Estimated by a model fitted to DFT

Compound  Space group  System  Theory  Remark  Result
rhombohedral lanthanum aluminium oxide  -  Fe_La–Ca_Al center  ML-predicted HSE06  shallow levels aren't counted  ε(2+/1+) − Ev 0.39 eV
rutile tin(IV) oxide  -  In_Sn–Cu_Sn center  ML-estimated HSE06  shallow levels aren't counted  ε(2-/3-) − Ev 2.05 eV
orthorhombic HfO2 (hafnium(IV) oxide)  Pca21  Si_Hf–Be_Hf center  estimated HSE06  shallow levels aren't counted  ε(0/2-) − Ev 1.65 eV
monoclinic ZrO2  P21/c  Ca on Zr's site next to Na on Zr's site  ML-HSE06  shallow levels aren't counted  ε(1-/3-) − Ev 1.56 eV
Si2N2O  Cmc21  P on Si's site next to Zn on Si's site  ML-predicted HSE06  shallow levels aren't counted  ε(1+/0) − Ev 0.38 eV
h-boron nitride  -  F_i–Zr_B center  ML-estimated HSE06  shallow levels aren't counted  ε(1-/2-) − Ev 5.27 eV
4H-SiC  P63mc  Te on C's site next to a vacancy of C  ML-predicted HSE06  shallow levels aren't counted  ε(0/1-) − Ev 2.89 eV
sapphire (aluminum(III) oxide)  -  Zn_Al–S_O center  ML-HSE06  shallow levels aren't counted  ε(3+/1+) − Ev 1.39 eV
2H-WS2  P63/mmc  Re on W's site next to interstitial F  ML-predicted HSE06  shallow levels aren't counted  ε(0/1-) − Ev 1.48 eV
tetragonal HfSiO4 (hafnium(IV) silicate)  I41/amd  V_Hf–Fe_Hf center  estimated HSE06  shallow levels aren't counted  ε(1-/2-) − Ev 1.94 eV
molybdenite (moly disulfide)  P63/mmc  Li_i–Cu_i center  ML-estimated HSE06  shallow levels aren't counted  ε(2+/1+) − Ev 0.81 eV
tetragonal tin(II) oxide  -  V_O–Be_Sn center  ML-HSE06  shallow levels aren't counted  ε(1+/0) − Ev 0.17 eV
ZB indium monophosphide  -  Nb_In–Be_In center  estimated HSE06  shallow levels aren't counted  ε(1+/0) − Ev 1.01 eV
tetragonal SrTiO3  I4/mcm  As on Sr's site next to Zr on Sr's site  ML-predicted HSE06  shallow levels aren't counted  ε(0/1-) − Ev 3.29 eV
2H-tungsten(IV) selenide  P63/mmc  Fe_i–V_W center  ML-predicted HSE06  shallow levels aren't counted  ε(1-/2-) − Ev 1.42 eV
zincblende SiGe  -  Li_Si–C_Si center, ordered arrangement of the alloy atoms  ML-HSE06  shallow levels aren't counted  ε(1-/2-) − Ev 0.55 eV
elemental silicon-I  -  Fe_i–La_Si center  ML-estimated HSE06  shallow levels aren't counted  ε(2+/1+) − Ev 0.14 eV
rocksalt magnesium monoxide  -  Cu_i–Y_Mg center  surrogate HSE06  shallow levels aren't counted  ε(2+/0) − Ev 5.15 eV
cubic BAs  F-43m  C on As's site next to O on As's site  estimated HSE06  shallow levels aren't counted  ε(0/1-) − Ev 1.07 eV
anatase (titanium(IV) oxide)  -  Sc_Ti–Al_Ti center  estimated HSE06  shallow levels aren't counted  ε(1+/0) − Ev 0.67 eV
hexagonal germanium(IV) oxide  -  Y_Ge–La_Ge center  surrogate HSE06  shallow levels aren't counted  ε(1-/2-) − Ev 3.05 eV
InGaZnO4  P2/m  Hf on In's site next to Na on Zn's site, an ordered alloy  ML-estimated HSE06  shallow levels aren't counted  ε(1+/0) − Ev 0.15 eV
α-quartz silicon(IV) oxide  P3221  H_i–P_Si center  surrogate HSE06  shallow levels aren't counted  ε(0/2-) − Ev 7.21 eV
wurtzite GaN  P63mc  interstitial Cu next to interstitial vanadium (V, which isn't a vacancy)  estimated HSE06  shallow levels aren't counted  ε(4+/3+) − Ev 0.81 eV